solid solution of cadmium in nickel at a temperature of 450 K by ML-r2SCAN meta-GGA → free energy of segregation to grain boundaries -0.74 eV
solid solution of potassium in molybdenum at a temperature of 500 K by ML-r2SCAN meta-GGA → free energy of segregation to grain boundaries -2.30 eV
Ru in Rh at 650 K by ML-r2SCAN meta-GGA → free energy of segregation to grain boundaries -0.10 eV
solid solution of palladium in ruthenium at a temperature of 650 K by ML-r2SCAN meta-GGA → free energy of segregation to grain boundaries -0.38 eV
Bi in Ag at 600 K by ML-r2SCAN meta-GGA → free energy of segregation to grain boundaries -0.33 eV
solid solution of calcium in copper at a temperature of 700 K by ML-r2SCAN meta-GGA → free energy of segregation to grain boundaries -1.35 eV
solid solution of selenium in ruthenium at a temperature of 650 K by ML-r2SCAN meta-GGA → free energy of segregation to grain boundaries -1.22 eV
solid solution of bismuth in titanium at a temperature of 650 K by ML-r2SCAN meta-GGA → free energy of segregation to grain boundaries -0.38 eV
Zr in Al at 700 K by ML-r2SCAN meta-GGA → free energy of segregation to grain boundaries -0.43 eV
solid solution of barium in silver at a temperature of 800 K by ML-r2SCAN meta-GGA → free energy of segregation to grain boundaries -1.30 eV
solid solution of gallium in ruthenium at a temperature of 550 K by ML-r2SCAN meta-GGA → free energy of segregation to grain boundaries -0.53 eV
solid solution of barium in silver at a temperature of 500 K by ML-r2SCAN meta-GGA → free energy of segregation to grain boundaries -1.41 eV
solid solution of potassium in nickel at a temperature of 900 K by ML-r2SCAN meta-GGA → free energy of segregation to grain boundaries -1.96 eV
solid solution of barium in tantalum at a temperature of 900 K by ML-r2SCAN meta-GGA → free energy of segregation to grain boundaries -1.66 eV
solid solution of tellurium in aluminum at a temperature of 800 K by ML-r2SCAN meta-GGA → free energy of segregation to grain boundaries -1.07 eV
solid solution of germanium in nickel at a temperature of 450 K by ML-r2SCAN meta-GGA → free energy of segregation to grain boundaries -0.39 eV
solid solution of rhenium in aluminum at a temperature of 800 K by ML-r2SCAN meta-GGA → free energy of segregation to grain boundaries -0.29 eV
solid solution of mercury in aluminum at a temperature of 450 K by ML-r2SCAN meta-GGA → free energy of segregation to grain boundaries -0.45 eV
solid solution of magnesium in copper at a temperature of 700 K by ML-r2SCAN meta-GGA → free energy of segregation to grain boundaries -0.45 eV
solid solution of phosphorus in ruthenium at a temperature of 700 K by ML-r2SCAN meta-GGA → free energy of segregation to grain boundaries -1.40 eV
solid solution of sulfur in copper at a temperature of 500 K by ML-r2SCAN meta-GGA → free energy of segregation to grain boundaries -1.00 eV
solid solution of hydrogen in palladium at a temperature of 450 K by ML-r2SCAN meta-GGA → free energy of segregation to grain boundaries -0.14 eV
solid solution of sulfur in tantalum at a temperature of 400 K by ML-r2SCAN meta-GGA → free energy of segregation to grain boundaries -2.29 eV
solid solution of zinc in gold at a temperature of 600 K by ML-r2SCAN meta-GGA → free energy of segregation to grain boundaries -0.19 eV
solid solution of potassium in ruthenium at a temperature of 650 K by ML-r2SCAN meta-GGA → free energy of segregation to grain boundaries -1.72 eV
solid solution of lithium in copper at a temperature of 450 K by ML-r2SCAN meta-GGA → free energy of segregation to grain boundaries -0.26 eV
solid solution of calcium in ruthenium at a temperature of 700 K by ML-r2SCAN meta-GGA → free energy of segregation to grain boundaries -1.14 eV
solid solution of technetium in silver at a temperature of 450 K by ML-r2SCAN meta-GGA → free energy of segregation to grain boundaries -0.04 eV
solid solution of iron in copper at a temperature of 800 K by ML-r2SCAN meta-GGA → free energy of segregation to grain boundaries -0.14 eV
solid solution of lithium in silver at a temperature of 700 K by ML-r2SCAN meta-GGA → free energy of segregation to grain boundaries -0.09 eV
solid solution of strontium in palladium at a temperature of 750 K by ML-r2SCAN meta-GGA → free energy of segregation to grain boundaries -1.02 eV
solid solution of bromine in nickel at a temperature of 900 K by ML-r2SCAN meta-GGA → free energy of segregation to grain boundaries -1.23 eV